Q: What does ML-r2SCAN+rVV10 give for 1L PdSe2/Co(10-10)?
A: The rigid work of separation is 3.6 J m-2.